Machine-learning estimates, not calculations

Task: estimate the ML-estimated DFT-HSE06 result for B migration by the interstitial mechanism in ZrO2 [P42/nmc] (tetragonal, charge +1).
Answer: migration barrier 1.42 eV

Task: estimate the surrogate DFT-r2SCAN result for interstitial nitrogen diffusion in trigonal GeO2 [P3_121] (α-quartz, singly positive).
Answer: migration barrier 1.36 eV

Q: What does ML-estimated DFT-r2SCAN give for interstitial tungsten diffusion in cubic Y3Al5O12 [Ia-3d] (garnet, net charge +6)?
A: The migration barrier is 1.95 eV.

Task: estimate the surrogate DFT-r2SCAN result for vacancy-mediated iron diffusion on the carbon sublattice in hexagonal SiC [P6_3mc] (4H, doubly negative).
Answer: migration barrier 4.2 eV